Within ML-r²SCAN, a dilute Cu solute in Al [P63/mmc] is found to have a heat of solution with respect to the pure elemental solute of -0.01 eV. The (0001) face of LuIn₂BiS₂ (lutetium indium bismuth sulfide) [P3m1] was studied in ML-RPBE, where its surface formation energy equals 0.07 J m⁻². Within ML-r2SCAN, quasi-harmonic to first order, Na2CaMo6Se8 [R-3m] is found to have an αV/3 at 300 K (r2SCAN) of 15.3 ppm/K. Within ML-r²SCAN, C18H26N2Se2Sn [C2] is found to have an electronic contribution to the dielectric constant from r2SCAN of 3.02. the cadmium selenide/Zn₀.₃₇₅Cd₀.₁₂₅Mg₀.₅Se heterojunction grown on Hg₀.₀₆₂₅Cd₀.₉₃₇₅Se(110) was studied in ML-HSE06+SOC (remark: this method failed a lab check), where its conduction band offset ΔEc (positive if lower in the first layer) equals 0.59 eV. Within ML-r²SCAN, Y₃BiS (yttrium bismuth sulfide) [P2₁/m] is found to have an elastic shear modulus of 34.7 GPa. Within ML-r2SCAN+rVV10, InGe₂Sb [I4̄2d] is found to have a bulk modulus K of 52 GPa. CuGa₃VAlSr₂O₁₂ [Pm] was studied in ML-r²SCAN, where its static k value equals 11.9. Within ML-r²SCAN, Sr2AuAl7 [P321] is found to have an elastic shear modulus of 38.1 GPa. Within ML-HSE, Mg on Ga's site in Ga27As26N [P1] (remark: further charges may be stable) is found to have a (+/0) defect level above the top of the valence band of 0.01 eV. Sc2SiSe5 [P-1] was studied in ML-r2SCAN+rVV10, where its electron band mass equals 1.10 mₑ. Within ML-HSE, ScGa₃O₆ (scandium gallium oxide) [P6₃/mmc] is found to have a static k value of 15.0. The (11-23) surface of Ru3GaGe2 [P6/mmm] was studied in ML-RPBE, where its ΔE_H (RPBE) equals -0.44 eV. TiSn₃Sb₅ (titanium tin antimonide) [P4̄3n] was studied in ML-r²SCAN, where its elastic shear modulus equals 20.1 GPa. SrTm₂O₄ (strontium thulium oxide) [Cmcm] was studied in ML-r²SCAN, where its formation energy per atom equals -3.68 eV atom⁻¹. Within ML-r²SCAN, MnNi4Ga2Al [R-3m] is found to have a predicted bandgap energy of 0.00 eV. The (001) face of WFeB₄ (tungsten iron boride) [Pmma] was studied in an ML model of the study of adsorption in HSE06 (starting from r2SCAN's structures), where its E_ads(S) from HSE06 equals -2.13 eV. CuHf deposited on zirconia, with 4.5 interfacial O atoms per nm² was studied in ML-r²SCAN (remark: a learned potential made the glass), where its unrelaxed W_sep equals 4.15 J m⁻². a tungsten (110) contact to ML antimonene was studied in ML-r2SCAN+rVV10 with HSE06 band edges (remark: this method failed a lab check), where its n-type barrier height equals 0.88 eV. Br(S) in zinc(II) sulfide [P3m1] was studied in ML-HSE (remark: further charges may be stable), where its (+/0) defect level above the top of the valence band equals 3.41 eV. KYSe₂O₈ [I4̄] was studied in ML-r²SCAN, where its static k value equals 10.5. Within ML-r2SCAN+rVV10, R-3c LaAlO3(0001) on P3221 SiO2(10-10) (remark: this method failed a lab check) is found to have a work of separation of 3.12 J m⁻². Within ML-r²SCAN, intermetallic ZrAlCd(001) surface [P4/nmm] is found to have a work function φ of 3.98 eV. Within ML-r²SCAN, Ca4Ta2WO12 [P212121] is found to have a static k value of 30.2.